Calculated results with some random noise added

A-type La2O3, Ge occupying one La site directly beside the Si-on-La substitution | approximate HSE06 | thermodynamic +2/0 level above the valence band: 3.51 eV
alpha-Al2O3 (R-3c), Ca on Al's site next to a vacancy of O | approximate HSE06 | binding energy of the complex formed via Ca_Al(0) + v_O(+2) → Ca_Al–v_O(+2): 1.23 eV
c-BN, nearest-neighbor pair of a Mg atom occupying a B site and a Mg atom occupying a B site | approximate HSE06 | -1/-2 level relative to the VBM: 2.06 eV
HfSiO4 (I41/amd), N substituting for O and Si at a site normally held by Hf side by side | approximate HSE06 | binding energy of the complex formed via N_O(-1) + Si_Hf(-2) → N_O–Si_Hf(-3): -0.1 eV